{"formula": "Bi6AuP2F3", "sg": "C2/m", "xc": "ML-r2SCAN meta-GGA", "states at Fermi level with spin-orbit coupling [per eV per atom]": 0.229}
{"formula": "CoNb11O20", "sg": "#2", "xc": "ML-r²SCAN+U", "Debye temperature [K]": 550}
{"formula": "Zr2TiInSi", "sg": "P4/nmm", "xc": "ML-r2SCAN meta-GGA", "elastic constant (C44) [GPa]": 70.5}
{"formula": "Ca2PbF6", "sg": "#62", "case": "S-on-F substitution (S_F)", "xc": "ML-HSE06 hybrid DFT", "remark": "further charges may be stable", "transition level below conduction band (+1/0) [eV]": 4.23}
{"formula": "In4SnGeSe8", "sg": "#160", "xc": "ML-r²SCAN+rVV10", "daylight through a 10 nm film [%]": 52.0}
{"formula": "C22H28Cd2Cl2N4Al6", "sg": "P-1", "xc": "ML-r²SCAN with spin–orbit coupling", "conduction spin splitting coefficient α [eV Å]": 0.0000}
{"formula": "monoclinic AlWO4 (20-1)/cubic NaBr (100) stack", "xc": "ML-r²SCAN+rVV10", "shortest distance across [Å]": 2.41}
{"formula": "film of CuPd (110) on C54-type TiSi2 (111)", "xc": "ML-r²SCAN+rVV10", "remark": "this method failed a lab check", "contact angle [degrees]": 46}